ML-r2SCAN predicts that In in Ti at 700 K has a free energy change per solute atom on segregation from the bulk to grain boundaries of -0.2 eV.
ML-r2SCAN predicts that Pt dissolved in W at 900 K has a free energy change per solute atom on segregation from the bulk to grain boundaries of -1.7 eV.
ML-r2SCAN gives Sb in Cu at 750 K a free energy change per solute atom on segregation from the bulk to grain boundaries of -0.7 eV.
ML-r2SCAN gives Nb in Ir at 600 K a free energy change per solute atom on segregation from the bulk to grain boundaries of -0.3 eV.
ML-r2SCAN gives Ti dissolved in Cu at 750 K a free energy change per solute atom on segregation from the bulk to grain boundaries of -0.4 eV.
ML-r2SCAN predicts that F dissolved in Pd at 600 K has a free energy change per solute atom on segregation from the bulk to grain boundaries of -0.7 eV.
ML-r2SCAN predicts that Br dissolved in Pd at 650 K has a free energy change per solute atom on segregation from the bulk to grain boundaries of -0.8 eV.
ML-r2SCAN predicts that Cr dissolved in Rh at 750 K has a free energy change per solute atom on segregation from the bulk to grain boundaries of -0.1 eV.
ML-r2SCAN predicts that Be dissolved in Al at 750 K has a free energy change per solute atom on segregation from the bulk to grain boundaries of -0.4 eV.
ML-r2SCAN predicts that Ca dissolved in Ta at 600 K has a free energy change per solute atom on segregation from the bulk to grain boundaries of -1.2 eV.
ML-r2SCAN gives Cd dissolved in Pt at 400 K a free energy change per solute atom on segregation from the bulk to grain boundaries of -0.2 eV.
ML-r2SCAN gives Cr dissolved in Ta at 700 K a free energy change per solute atom on segregation from the bulk to grain boundaries of -0.6 eV.
ML-r2SCAN predicts that Be dissolved in W at 550 K has a free energy change per solute atom on segregation from the bulk to grain boundaries of -1.9 eV.
ML-r2SCAN predicts that Be in Au at 850 K has a free energy change per solute atom on segregation from the bulk to grain boundaries of -0.5 eV.
ML-r2SCAN gives Au dissolved in Ta at 500 K a free energy change per solute atom on segregation from the bulk to grain boundaries of -0.6 eV.
ML-r2SCAN predicts that Be dissolved in Al at 900 K has a free energy change per solute atom on segregation from the bulk to grain boundaries of -0.4 eV.